Estimates, from a fitted model

# ML-estimated band gap [eV]; ML-estimated Debye temperature [K]
Sb0.99Bi0.01Se | 0.71 190
LaBiO3 | 2.7 264
SrZr(GeO3)3 | 5.2 430
NiBiSO | 0.77 229
CdBrI | 3.8 132
Sr2NiMoSe6 | 0.50 197
Bi(FeO2)3 (C2, monoclinic) | 2.0 382
Na7Al3Bi4S14 | 1.7 258
Y9Sb5O5 | 0.78 282
NaGeB3O7 (Pna21, orthorhombic) | 5.5 510
Zn0.04Cd1.96Ge2As3P | 0.9 265
Sb5BrO7 | 2.9 228
CsLu6.58Pd0.42S11 | 1.6 237
Rb3Cr4Hg8Sb3S20 | 1.7 184
Rb3Te2Se | 1.6 143
Na0.3Li0.7Ta3Te2O12 | 4.1 338
La3Tl2Te4I3O12 | 3.1 204
Cu0.6S0.4WO4 | 2.0 293
Ba0.1Zn0.9O | 3.1 391
RbYSe2 | 3.2 236
NaPrS2 | 3.3 294
Ga2CoAu4O10 | 2.0 326
Zn0.1Mn2.9O4 | 2.2 491
Tb2Zr2O7 | 4.7 521
GaP0.7Sb0.3 | 1.7 372
Cs19Hg7H19C4N4O19 | 2.9 136
As2Cs3S8Sm (C2/c, monoclinic) | 2.3 162
RbAgS | 2.1 178
Zn0.92Mn0.08O | 3.3 415
EuTl2GeS4 | 1.9 171
Ba3FeGe4BrO12 | 3.2 341
Cs2PbBr5.01Cl0.99 (Fm-3m) | 2.3 111